Surrogate-model predictions

crystal & theory & ideal work of separation [J/m^2] \\
\hline
P-3m1 PdTe2(0001) on Pm-3m YPt3(100) & ML-estimated r²SCAN+rVV10 & 2.28 \\
cubic NdZn(111) grown on cubic CoSi(100) & ML-estimated r²SCAN+rVV10 & 2.93 \\